# Surrogate-model predictions for materials that may not exist (not calculations)

compound; theory; remark; work per unit area to separate the interface into two free surfaces [J/m²]
R-3m Bi3Se4(0001)/I4/mcm CuAl2(110) interface; ML-r2SCAN+rVV10; this method failed a lab check; 1.02